Machine-learning estimates, not calculations

{"formula": "wurtzite AlN", "case": "complex of tin replacing an aluminum atom and a titanium atom occupying an aluminum site", "xc": "estimated HSE06", "remark": "shallow levels aren't counted", "charge transition level (+1/0) below the conduction band minimum [eV]": 1.46}
{"formula": "bixbyite Y2O3", "case": "Be_Y-Be_i complex", "xc": "estimated HSE06", "remark": "shallow levels aren't counted", "energy of the +2/+1 transition above the valence band top [eV]": 0.56}
{"formula": "quartz-type GeO2", "case": "C on O's site next to Se on O's site", "xc": "ML-estimated HSE06", "complex binding energy for total charge +1 [eV]": 1.78}
{"formula": "rutile TiO2", "case": "Cu_Ti-F_O complex", "xc": "surrogate HSE06", "complex binding energy, Cu_Ti(-2) + F_O(+1) → Cu_Ti–F_O(-1) [eV]": 0.33}
{"formula": "2H-MoS2", "sg": "P63/mmc", "case": "interstitial nitrogen beside a C_S substitution", "xc": "estimated HSE06", "binding energy (positive if they attract) (C_S(0) + N_i(+1) → C_S–N_i(+1)) [eV]": 1.91}
{"formula": "SnO", "sg": "P4/nmm", "case": "interstitial Hf atom carrying total charge +4, tetragonal", "xc": "surrogate HSE06", "rate-limiting migration barrier [eV]": 1.39}
{"formula": "α-Al2O3", "case": "nearest-neighbor pair of an Al vacancy and substitutional Nb on the Al sublattice", "xc": "ML-predicted HSE06", "binding energy for Nb_Al(+2) + v_Al(-3) → Nb_Al–v_Al(-1) [eV]": 3.12}
{"formula": "wurtzite GaN", "case": "F_i defect and an interstitial Ga atom on neighbouring sites", "xc": "ML-estimated HSE06", "binding energy (positive if they attract) (Fermi level at the valence band's top) [eV]": 0.8}